Q: What does ML-r2SCAN+rVV10 give for glassy SiBOH (atomic ratio Si:B:O:H = 16:6:17:61, mass density 2.214 g cm⁻³) (remark: a learned potential made the glass)?
A: The formation energy is -0.72 eV/atom.

Q: What does an ML model of a dielectric-dependent hybrid + spin-orbit coupling give for β-(InxGa1−x)2O3 (x = 0.125)/β-AlxIn1−xGaO3 (x = 0.5), pseudomorphic on β-Al0.75In0.25GaO3(010) (remark: this method failed a lab check)?
A: The electron barrier from the first layer into the second is 0.13 eV.

Task: estimate the ML-r2SCAN+rVV10 result for the (10-14) surface of Zr3C2 [R-3c].
Answer: surface energy 2.45 J/m2

Task: estimate the ML-r2SCAN result for the InAlAs2(001)–YCu5 interface.
Answer: interface energy 0.11 J/m²

Task: estimate the ML-r2SCAN+rVV10 result for Sn(100) on Ta-terminated aluminium diboride-structured TaB2(0001) (remark: this method failed a lab check).
Answer: work of separation 3.39 J/m²

Q: What does ML-r2SCAN with HSE06's shift give for glassy GaSb (atomic ratio Ga:Sb = 24:76) (remark: a learned potential made the glass; this method failed a lab check)?
A: The predicted Tauc gap is 0.40 eV.

Task: estimate the ML-r2SCAN result for a W3Tc gate on HfO2, with 4.5 O/nm² at the interface (remark: a learned potential made the glass; this method failed a lab check).
Answer: effective work function 4.30 eV

Q: What does ML-r2SCAN give for the YVCo3 (110) surface [I-4m2]?
A: The surface energy is 2.02 J/m2.

Q: What does ML-r2SCAN give for the a-SiO2/a-HfO2 interface with Y–Al oxide interlayer (cation ratio 75:25) (remark: a learned potential made the glass; this method failed a lab check; the HfO2 is largely crystalline)?
A: The threshold shift is -0.288 V.

Q: What does ML-r2SCAN+U give for Rb2KCoF6 [C2/m]?
A: The hole mass is 30.3 m_e.

Task: estimate the ML-r2SCAN+rVV10 result for C7H13NO2 [P-1].
Answer: hole mass 8.9 m_e

Q: What does ML-r2SCAN+rVV10 with HSE06 band edges give for a film of R-3m KHoS2(10-14) on Pnma SrY2O4(100) (remark: 4f levels left out)?
A: The valence offset (film less substrate) is 1.08 eV.

Task: estimate the ML-r2SCAN+rVV10 result for the Sr3AcGd4O8 (111) surface [Fmmm].
Answer: surface energy 0.90 J/m2

Q: What does ML-r2SCAN give for the LiLa4PdO8 (110) surface [Cmmm] (from the bulk band edges)?
A: The ionization potential is 3.33 eV.

Task: estimate the ML-HSE06, on the structure from r2SCAN+U result for ThTeO5 [C2/c].
Answer: electronic permittivity 3.80

Task: estimate the ML-r2SCAN+rVV10 result for the Pt3CrTe8 (20-1) surface [C2/m].
Answer: surface energy 0.38 J/m2

Task: estimate the ML model of a dielectric-dependent hybrid + spin-orbit coupling result for Ba0.5Sr0.5Sn0.25Ge0.75O3/La0.5Y0.5Al0.75Sc0.25O3, pseudomorphic on Ba0.5Pb0.5Zr0.5Ti0.5O3(001) (remark: this method failed a lab check).
Answer: hole barrier from the first layer into the second 0.07 eV

Q: What does ML-r2SCAN give for LaSe3Nb4O12 [Im-3]?
A: The predicted band gap is 0.00 eV.

Task: estimate the ML-r2SCAN+rVV10 with HSE06 band edges result for P63/mmc Nb2AlC(0001) on a F-43m ZnS(110) substrate (remark: this method failed a lab check).
Answer: electron barrier 0.79 eV

Task: estimate the ML-r2SCAN result for the AlSb(110)–Er interface.
Answer: interface energy -1.59 J/m²

Q: What does ML-r2SCAN+rVV10 give for Fr14Tc7SnCl37F9 [P1]?
A: The hole mass is 27.8 m_e.

Q: What does ML-r2SCAN give for Ba2SrPd2 [Immm]?
A: The predicted band gap is 0.00 eV.

Q: What does ML-r2SCAN give for KNaTeOF6 [Cmm2]?
A: The shear modulus is 11.5 GPa.

Q: What does ML-r2SCAN+rVV10 give for C36H36N2Si2 [P-62m]?
A: The hole mass is 5.1 m_e.